# Values estimated by a neural network for real and hypothetical materials (not simulated directly)

We ran ML-DFT (r2SCAN) on monoclinic Tc<sub>3</sub>RhTa<sub>4</sub> (P2/m) and found that its bulk modulus K is 268 GPa.
When amorphous Y<sub>2</sub>O<sub>3</sub>-Al<sub>2</sub>O<sub>3</sub> (molar ratio 51:49) is calculated with ML-r2SCAN+rVV10 (remark: a learned potential made the glass), the elastic modulus (E) is 121 GPa.
We ran ML-DFT (r2SCAN) on Pd alloyed with P (T = 600 K) and found that its Gibbs free energy of grain boundary segregation is -1.29 eV.
We ran ML-r2SCAN+rVV10 with HSE06 band edges on a TmNiSb(110)/SrAu<sub>2</sub>O<sub>4</sub>(100) heterostructure (remark: 4f levels left out) and found that its ΔE<sub>v</sub> (TmNiSb relative to SrAu<sub>2</sub>O<sub>4</sub>) is 2.06 eV.